* KCu5 (P6/mmm), (11-21) surface: ML-DFT (r2SCAN) WF 3.19 eV
* Bi2PtBa6 (100) (Immm): ML-r2SCAN+rVV10 WF 2.28 eV
* WLa2C2 (11-1) (C2/c): ML-DFT (r2SCAN) WF 2.40 eV
* Sr2InAg2SnAu2 (P-1), (1-10) surface: ML-DFT (PBEsol) WF 3.49 eV
* ordered LaGe0.5Si1.5 (100) (Imm2): ML-DFT (PBEsol) WF 3.67 eV
* Nb8Y (0001) (R-3): ML-DFT (r2SCAN) WF 3.03 eV
* Rh2PdZr9Se2S (130) (Cmcm): ML-r2SCAN+D4 WF 3.76 eV
* AlZn3 (Pm-3m), (100) surface: ML-DFT-LDA WF 4.49 eV
* Lu2VAl3 (R-3m), (11-23) surface: ML-DFT (r2SCAN) WF 3.74 eV
* ZrGa2 (P6/mmm), (11-20) surface: ML-r2SCAN+rVV10 WF 4.54 eV
* MnIn2Y (110) (P4/mmm): ML-DFT (r2SCAN) WF 3.83 eV
* Nb4Cu (R-3m), (01-15) surface: ML-DFT (r2SCAN) WF 4.25 eV